Properties predicted by machine learning for real and hypothetical materials

At the ML-r²SCAN level, the (022̄1) facet of barium lanthanum cobalt oxide (Ba₈La₁₅CoO₃₂) (R3̄m) shows a surface energy per unit area of 0.85 J/m2.
At the ML-r2SCAN with hybrid band edges level, the SiGe–Zr₀.₆Sn₀.₄O₂ interface (remark: a learned potential made the glass; this method failed a lab check) shows a CBO (Zr₀.₆Sn₀.₄O₂ − SiGe) of 0.55 eV.